Output of a DFT surrogate for materials that may not exist (not calculations).

Task: estimate the ML-r2SCAN+rVV10 result for amorphous Y52N39Al9 oxide (remark: a learned potential made the glass).
Answer: ρ 4.65 g/cc

Task: estimate the ML-r2SCAN result for amorphous Mg4Ti alloy (remark: a learned potential made the glass).
Answer: ρ 2.40 g/cc

Q: What does ML-r2SCAN+rVV10 give for amorphous Nb/Zr-doped Al2O3 (15 cation % Nb and 8 cation % Zr) (remark: a learned potential made the glass)?
A: The ρ is 3.79 g/cc.

Task: estimate the ML-r2SCAN+rVV10 result for amorphous Al64B23Si10Li3 oxide (remark: a learned potential made the glass).
Answer: ρ 2.76 g/cc

Q: What does ML-r2SCAN+rVV10 give for amorphous P69Si20Fe11 oxide (remark: a learned potential made the glass)?
A: The ρ is 2.67 g/cc.

Q: What does ML-r2SCAN+rVV10 give for a-Ta-Al-Si-O (cation ratio Ta:Al:Si = 51:27:22) (remark: a learned potential made the glass)?
A: The ρ is 5.42 g/cc.

Q: What does ML-r2SCAN+rVV10 give for amorphous Hf76Y22Al2 oxide (remark: a learned potential made the glass)?
A: The ρ is 8.50 g/cc.

Q: What does ML-r2SCAN+rVV10 give for a-Al-Si-Li-Sr-O (cation ratio Al:Si:Li:Sr = 54:29:11:6) (remark: a learned potential made the glass)?
A: The ρ is 2.82 g/cc.

Task: estimate the ML-r2SCAN+rVV10 result for a-Ta-Si-Zr-O (cation ratio Ta:Si:Zr = 41:37:22) (remark: a learned potential made the glass).
Answer: ρ 5.17 g/cc

Q: What does ML-r2SCAN give for amorphous molybdenum-boron-phosphorus (60 at.% Mo, 34 at.% B and 6 at.% P) (remark: a learned potential made the glass)?
A: The ρ is 8.50 g/cc.

Task: estimate the ML-r2SCAN+rVV10 result for amorphous Hf65N35 oxide (remark: a learned potential made the glass).
Answer: ρ 7.59 g/cc

Task: estimate the ML-r2SCAN+rVV10 result for amorphous Ti77Zr14Hf9 oxide (remark: a learned potential made the glass).
Answer: ρ 4.74 g/cc

Q: What does ML-r2SCAN+rVV10 give for a-Te-La-Si-O (cation ratio Te:La:Si = 52:36:12) (remark: a learned potential made the glass)?
A: The ρ is 5.43 g/cc.

Q: What does ML-r2SCAN+rVV10 give for a-Ga-Zn-Ta-O (cation ratio Ga:Zn:Ta = 71:21:8) (remark: a learned potential made the glass)?
A: The ρ is 5.62 g/cc.

Q: What does ML-r2SCAN give for amorphous iron-tantalum-silicon-boron alloy (80 at.% Fe, 5 at.% Ta, 4 at.% Si and 11 at.% B) (remark: a learned potential made the glass)?
A: The ρ is 8.11 g/cc.

Q: What does ML-r2SCAN give for amorphous zirconium-tantalum-titanium-nitrogen (51 at.% Zr, 35 at.% Ta, 9 at.% Ti and 5 at.% N) (remark: a learned potential made the glass)?
A: The ρ is 9.46 g/cc.

Q: What does ML-r2SCAN+rVV10 give for amorphous nickel-yttrium-tellurium (57 at.% Ni, 39 at.% Y and 4 at.% Te) (remark: a learned potential made the glass)?
A: The ρ is 6.55 g/cc.

Q: What does ML-r2SCAN+rVV10 give for amorphous Sn57In35Ga8 oxide (remark: a learned potential made the glass)?
A: The ρ is 6.62 g/cc.

Task: estimate the ML-r2SCAN+rVV10 result for amorphous Mg/Zr-doped TiO2 (14 cation % Mg and 5 cation % Zr) (remark: a learned potential made the glass).
Answer: ρ 3.95 g/cc

Q: What does ML-r2SCAN+rVV10 give for a-Hf27.3Sc8.2O60N4.5 (remark: a learned potential made the glass)?
A: The ρ is 8.48 g/cc.

Q: What does ML-r2SCAN+rVV10 give for amorphous Si55Ge13Se32 (remark: a learned potential made the glass)?
A: The ρ is 3.52 g/cc.

Task: estimate the ML-r2SCAN+rVV10 result for a-Ba-Ta-O (cation ratio Ba:Ta = 66:34) (remark: a learned potential made the glass).
Answer: ρ 6.23 g/cc

Q: What does ML-r2SCAN+rVV10 give for a-Mg-Sc-Zr-O (cation ratio Mg:Sc:Zr = 58:21:21) (remark: a learned potential made the glass)?
A: The ρ is 3.87 g/cc.

Task: estimate the ML-r2SCAN+rVV10 result for a-Al-Ba-Si-Te-O (cation ratio Al:Ba:Si:Te = 67:17:14:2) (remark: a learned potential made the glass).
Answer: ρ 3.51 g/cc

Task: estimate the ML-r2SCAN+rVV10 result for a-Ge-Ta-Ca-O (cation ratio Ge:Ta:Ca = 72:16:12) (remark: a learned potential made the glass).
Answer: ρ 4.61 g/cc

Q: What does ML-r2SCAN+rVV10 give for a-Ti-Ge-Ta-O (cation ratio Ti:Ge:Ta = 72:17:11) (remark: a learned potential made the glass)?
A: The ρ is 4.50 g/cc.

Q: What does ML-r2SCAN+rVV10 give for amorphous Hf56Ta27Ge17 oxide (remark: a learned potential made the glass)?
A: The ρ is 8.04 g/cc.

Task: estimate the ML-r2SCAN+rVV10 result for amorphous P21As79 (remark: a learned potential made the glass).
Answer: ρ 4.38 g/cc

Q: What does ML-r2SCAN+rVV10 give for amorphous Ta49Na44B7 oxide (remark: a learned potential made the glass)?
A: The ρ is 5.82 g/cc.

Q: What does ML-r2SCAN+rVV10 give for amorphous La38Ba32Pb30 oxide (remark: a learned potential made the glass)?
A: The ρ is 6.48 g/cc.

Q: What does ML-r2SCAN+rVV10 give for a-(Ge0.69Hf0.18Si0.13)O2 (remark: a learned potential made the glass)?
A: The ρ is 4.40 g/cc.

Q: What does ML-r2SCAN+rVV10 give for amorphous Al45B31Si24 oxynitride with 5% N (remark: a learned potential made the glass)?
A: The ρ is 2.50 g/cc.